Predictions of a model fitted to DFT for known or invented materials

We ran ML-r2SCAN meta-GGA on the (10-1) surface of Ta3Mo7 in C2/m and found that its specific surface energy is 3.3 J/m².